Predictions of a model fitted to DFT for possibly hypothetical materials (not simulated directly).

ML-r2SCAN+rVV10 run on PtZr2Se6 (P-31m, trigonal), temp. 300 K finished: κL (isotopically pure) = 7.7 W/m-K
ML-r2SCAN+rVV10 run on Cs2RbInBiP (Ima2), temperature: 300 finished: r2SCAN-BTE orientationally averaged lattice thermal conductivity at 300 K in the isotopically pure limit = 0.41 W/m-K
ML-r2SCAN run on LiGaO2 (R-3m, rhombohedral), temp. 300 K finished: κL (isotopically pure) = 10.8 W/m-K
ML-r2SCAN run on ordered GaAs0.25P0.75 (P-43m, cubic), temp. 300 K finished: κL (isotopically pure) = 57 W/m-K